ML estimates for real and hypothetical materials (not simulated directly)

We ran ML-r²SCAN on monoclinic Fr₂AgGaF₆ (Cm) (T/K = 300) and found that its κ_lat is 0.69 W m⁻¹ K⁻¹.

We ran ML-r²SCAN on Fr2Cd2O3 (C2/m) and found that its electron DOS mass m_de is 0.255 m0.

When AuHfTe5 (Cmcm) is calculated with ML-r2SCAN+rVV10, the lowest plasmon energy ħω_pl is 16.8 eV.

We ran ML-r²SCAN on hexagonal NbSnBAs₂ (P6̄2m) and found that its density of states at the Fermi energy is 0.283 per eV per atom.